Learned estimates of DFT results (not calculations):

Q: What does ML-r²SCAN+rVV10 give for Zr–Hf–Al–O glass (17.4 at.% Zr, 8.7 at.% Hf, 8.7 at.% Al and 65.2 at.% O) (remark: a learned potential made the glass)?
A: The E<sub>form</sub> is -3.6 eV per atom.

Task: estimate the ML-DFT-r2SCAN result for orthorhombic Os<sub>2</sub>NiB<sub>2</sub> (space group Fddd, orthorhombic).
Answer: plasma frequency 2.7 eV

Task: estimate the ML-DFT-r2SCAN result for the ErGa<sub>2</sub>/β-Ga<sub>2</sub>O<sub>3</sub>(-201) interface.
Answer: specific interface energy γ<sub>i</sub> -1.7 J m⁻²

Task: estimate the ML-DFT-r2SCAN result for triclinic ZnAl<sub>3</sub>SrC<sub>2</sub>N<sub>31</sub> (space group P1, triclinic) (at 300 K).
Answer: lattice thermal conductivity without isotope scattering 1.1 W m⁻¹ K⁻¹

Task: estimate the ML-DFT-r2SCAN result for a monoclinic Sn<sub>3</sub>In<sub>5</sub>ScZr<sub>4</sub>N<sub>3</sub>(110) slab (space group C2/m, monoclinic).
Answer: surface energy σ 0.8 J m⁻²

Q: What does ML-DFT-r2SCAN give for cubic magnesium hexafluorostannate (space group Fm-3m, cubic)?
A: The shear modulus is 43 GPa.

Q: What does ML-r²SCAN+rVV10 give for amorphous Co53Ni47 oxynitride with 15% N (remark: a learned potential made the glass)?
A: The ρ is 5.8 g/cm^3.

Q: What does ML-r²SCAN and r²SCAN+rVV10 give for RbNaBr2 (space group Cmcm)?
A: The static dielectric constant is 5.6.

Q: What does ML-r²SCAN+rVV10 give for monoclinic Ir<sub>2</sub>Ca<sub>3</sub>Ba (space group C2/m, monoclinic)?
A: The predicted band gap is 0.0 eV.

Q: What does ML-r²SCAN+rVV10 with HSE06 band edges give for TiAl(101) on MgSiN2(100) (β-NaFeO2 structure)?
A: The barrier height Φ<sub>Bn</sub> is 2.6 eV.

Q: What does ML-r²SCAN with HSE06's shift give for amorphous Sn59Si28Hf10Sb3 oxide (remark: a learned potential made the glass; this method failed a lab check)?
A: The predicted band gap energy by the Tauc method is 3.2 eV.

Q: What does an ML model of a dielectric-dependent hybrid+SOC give for the lead metagermanate/BiGaO<sub>3</sub> heterojunction, (001) orientation, at the in-plane lattice constant of CaTiO<sub>3</sub> (remark: this method failed a lab check)?
A: The ΔE<sub>v</sub> (PbGeO<sub>3</sub> relative to BiGaO<sub>3</sub>) is -0.2 eV.

Task: estimate the ML-r²SCAN+rVV10 with HSE06 band edges result for Zn(0001) on LaAlO3(10−10) (rhombohedral perovskite structure).
Answer: barrier height Φ<sub>Bn</sub> 1.5 eV

Q: What does ML-r²SCAN with HSE06's shift give for Zr–La–Hf–Si–O–N glass (14.4 at.% Zr, 10.8 at.% La, 7.6 at.% Hf, 7.2 at.% Si, 29.9 at.% O and 29.9 at.% N) (remark: a learned potential made the glass; this method failed a lab check)?
A: The predicted band gap energy by the Tauc method is 3.3 eV.

Task: estimate the ML-DFT-r2SCAN result for the PtCoO<sub>2</sub>/gallium nitride (10-10) interface.
Answer: specific interface energy γ<sub>i</sub> -0.3 J m⁻²

Q: What does ML-DFT-r2SCAN give for cubic discandium carbide (space group Fd-3m, cubic) (remark: without LO-TO splitting)?
A: The highest phonon wavenumber at q = 0 (without LO–TO splitting) is 530 cm⁻¹.

Q: What does ML-r²SCAN+rVV10 give for orthorhombic WCrSiO<sub>8</sub> (space group C222<sub>1</sub>, orthorhombic)?
A: The predicted band gap is 2.1 eV.

Q: What does ML-r²SCAN+rVV10 give for an orthorhombic Pt<sub>2</sub>MgLi<sub>3</sub>(010) slab (space group Fmmm, orthorhombic)?
A: The surface energy σ is 1.1 J m⁻².

Task: estimate the ML-r²SCAN+rVV10 result for GePSe glass (atomic ratio Ge:P:Se = 22:35:43) (remark: a learned potential made the glass).
Answer: ρ 3.9 g/cm^3

Task: estimate the ML-r²SCAN+rVV10 result for platinum ditelluride monolayer contacted by lead(100).
Answer: work per unit area to rigidly separate the interface 0.5 J m⁻²

Task: estimate the ML-r²SCAN+rVV10 with HSE06 band edges result for the interface between chromium(110) and barium tungstate (001) (scheelite structure).
Answer: barrier height Φ<sub>Bn</sub> 1.5 eV

Q: What does ML-DFT-HSE06 give for C at the As position in hexagonal CaAs (space group P-62m, hexagonal) (remark: further charges may be stable)?
A: The (+/0) charge transition level above the VBM is 0.3 eV.

Q: What does ML-r²SCAN and HSE06 give for RbCr2GaCl6 (space group C222)?
A: The static dielectric constant is 9.

Task: estimate the ML-r²SCAN+U result for tetragonal Nd2NiO4 (space group I4/mmm).
Answer: hole mass 1.0 m₀

Task: estimate the ML-r²SCAN+rVV10 with HSE06 band edges result for molybdenum disulfide monolayer contacted by tungsten(111) (remark: this method failed a lab check).
Answer: barrier height Φ<sub>Bn</sub> 0.7 eV

Task: estimate the ML-r²SCAN+rVV10 with HSE06 band edges result for the interface between antimony(0001) and zirconia(100) (polar orthorhombic hafnia structure).
Answer: barrier height Φ<sub>Bn</sub> 1.7 eV

Task: estimate the ML-DFT-r2SCAN result for orthorhombic Ru<sub>2</sub>BiO<sub>7</sub> (space group I2<sub>1</sub>2<sub>1</sub>2<sub>1</sub>, orthorhombic).
Answer: plasma frequency 1.4 eV

Q: What does ML-r²SCAN+U+rVV10 give for monoclinic VMg<sub>4</sub>O<sub>5</sub> (space group C2/m, monoclinic)?
A: The shear modulus is 133 GPa.

Q: What does ML-r²SCAN+D3 give for GeSbS glass (atomic ratio Ge:Sb:S = 17:18:65) (remark: a learned potential made the glass)?
A: The predicted bandgap energy with band tails omitted is 2.2 eV.

Task: estimate the ML-r²SCAN+rVV10 with HSE06 band edges result for the tetragonal barium calcium tungstate (112)/cubic boron arsenide (110) heterojunction.
Answer: ΔE<sub>v</sub> (Ba<sub>2</sub>CaWO<sub>6</sub> relative to BAs) -3.6 eV

Q: What does ML-r²SCAN+rVV10 give for amorphous Si52B30Li11C7 oxide (remark: a learned potential made the glass)?
A: The Young's modulus is 49 GPa.

Task: estimate the ML-DFT-r2SCAN result for monoclinic Cu<sub>3</sub>CoBa<sub>4</sub>Se<sub>8</sub>O<sub>24</sub> (space group C2/c, monoclinic).
Answer: shear modulus 21 GPa